Estimated by a model fitted to DFT

{"compound": "GaP", "system": "nearest-neighbor Zr_Ga–Al_Ga pair", "method": "ML-predicted HSE", "remark": "shallow levels aren't counted", "E(+1/0) - E_VBM [eV]": 1.81}
{"compound": "β-Ga2O3", "space_group": "C2/m", "system": "Sr on Ga's site next to interstitial C", "method": "surrogate HSE", "E_bind (positive = bound) for Sr_Ga (q = 0) + C_i (q = +2) ⇌ (Sr_Ga-C_i) (q = +2) [eV]": 0.61}